ML-r²SCAN+rVV10 gives a Cu(111)/Bi(01-12) stack (remark: this method failed a lab check) an ideal work of separation of 1.54 J/m².
ML-r²SCAN+rVV10 gives an AlWO4(20-1)/AlAs(110) stack (remark: this method failed a lab check) an ideal work of separation of 0.86 J/m².
ML-r²SCAN+rVV10 gives I-42m Zr3GeO8(101) on Pm-3m Rb3AuO(110), fit 2 (remark: this method failed a lab check) an ideal work of separation of 1.61 J/m².
ML-r²SCAN+rVV10 gives a ScAs(100)/SrTiO3(100) stack (remark: this method failed a lab check) an ideal work of separation of 1.33 J/m².
ML-r²SCAN+rVV10 predicts that P-62m TaN(10-11) on R-3m B(10-11) (remark: this method failed a lab check) has an ideal work of separation of 3.56 J/m².
ML-r²SCAN+rVV10 predicts that a NaBr(100)/PtSi(100) stack, lattice match 3 (remark: this method failed a lab check) has an ideal work of separation of 0.49 J/m².
ML-r²SCAN+rVV10 predicts that P63mc PbI2(0001) on I23 Bi12GeO20(110) (remark: this method failed a lab check) has an ideal work of separation of 0.22 J/m².
ML-r²SCAN+rVV10 predicts that an Y3Al5O12(110)/ScNiBi(100) stack (remark: this method failed a lab check) has an ideal work of separation of 1.84 J/m².
ML-r²SCAN+rVV10 gives a V6Si5(010)/NbAs2(10-1) stack (remark: this method failed a lab check) an ideal work of separation of 2.34 J/m².
ML-r²SCAN+rVV10 gives a RuSb2(101)/cubic CdS(110) stack (remark: this method failed a lab check) an ideal work of separation of 0.92 J/m².
ML-r²SCAN+rVV10 gives a rhombohedral LaAlO3(10-11)/Mg3Sb2(0001) stack, lattice match 2 (remark: this method failed a lab check) an ideal work of separation of 1.37 J/m².
ML-r²SCAN+rVV10 predicts that C2/m Hf2Te(001) on I41/amd YSi2(001) (remark: this method failed a lab check) has an ideal work of separation of 1.28 J/m².
ML-r²SCAN+rVV10 gives P-3m1 CaMg2Sb2(0001) on P21/c As2Se3(010) (remark: this method failed a lab check) an ideal work of separation of 0.42 J/m².
ML-r²SCAN+rVV10 gives a ScS(100)/Ta6S(100) stack (remark: this method failed a lab check) an ideal work of separation of 2.21 J/m².
ML-r²SCAN+rVV10 predicts that Fm-3m CaS(100) on Fm-3m LaSe(100) (remark: this method failed a lab check) has an ideal work of separation of 0.82 J/m².
ML-r²SCAN+rVV10 predicts that a GdGaO3(110)/CaZnF4(001) stack (remark: this method failed a lab check) has an ideal work of separation of 1.65 J/m².
ML-r²SCAN+rVV10 gives a NbGa3(001)/LaOCl(001) stack (remark: this method failed a lab check) an ideal work of separation of 0.51 J/m².
ML-r²SCAN+rVV10 predicts that a Zr(10-10)/SrCO3(001) stack (remark: this method failed a lab check) has an ideal work of separation of 0.97 J/m².
ML-r²SCAN+rVV10 predicts that P63/mmc Pt2Si3(0001) on C2/m BaBiO3(111) (remark: this method failed a lab check) has an ideal work of separation of 3.05 J/m².
ML-r²SCAN+rVV10 predicts that Pm-3m SrTiO3(110) on Fd-3m TiW(110) [bcc (110)] (remark: this method failed a lab check) has an ideal work of separation of 2.64 J/m².
ML-r²SCAN+rVV10 predicts that a Ba3V2O8(0001)/CdTe(110) stack (remark: this method failed a lab check) has an ideal work of separation of 0.23 J/m².
ML-r²SCAN+rVV10 gives a TiB(001)/Y2SiO5(10-1) stack (remark: this method failed a lab check) an ideal work of separation of 1.86 J/m².
ML-r²SCAN+rVV10 gives Pna21 BeSiN2(120) on P21/c SrBiO3(10-1), fit 2 (remark: this method failed a lab check) an ideal work of separation of 2.58 J/m².
ML-r²SCAN+rVV10 predicts that a HfSe3(001)/GaAs(100) stack, lattice match 2 (remark: this method failed a lab check) has an ideal work of separation of 0.38 J/m².
ML-r²SCAN+rVV10 gives P4/mbm V3B2(201) on Pm-3m BaSnO3(100) (remark: this method failed a lab check) an ideal work of separation of 3.03 J/m².
ML-r²SCAN+rVV10 gives a CaTiO3(001)/hexagonal MoTe2(0001) stack (remark: this method failed a lab check) an ideal work of separation of 0.38 J/m².
ML-r²SCAN+rVV10 gives a BaMoO3(100)/MgO(100) stack (remark: this method failed a lab check) an ideal work of separation of 2.22 J/m².
ML-r²SCAN+rVV10 gives F-43m BN(110) on Pnma MgB4(001), fit 2 (remark: this method failed a lab check) an ideal work of separation of 1.79 J/m².
ML-r²SCAN+rVV10 gives Pnma IrSi(011) on Pnma HfSi(210), fit 4 (remark: this method failed a lab check) an ideal work of separation of 2.86 J/m².
ML-r²SCAN+rVV10 predicts that a GaP(110)/RbO(001) stack (remark: this method failed a lab check) has an ideal work of separation of 0.35 J/m².
ML-r²SCAN+rVV10 predicts that a CuAl2(101)/orthorhombic CsPbBr3(010) stack (remark: this method failed a lab check) has an ideal work of separation of 0.59 J/m².
ML-r²SCAN+rVV10 gives an ErAs(100)/ErSb(100) stack (remark: this method failed a lab check) an ideal work of separation of 1.20 J/m².